41.8PbO-16.5Bi2O3-31.6TiO2-10.1La2O3 glass (mol%) was studied in ML-r2SCAN+rVV10 (remark: a learned potential made the glass), where its density equals 7.2 g/cm³.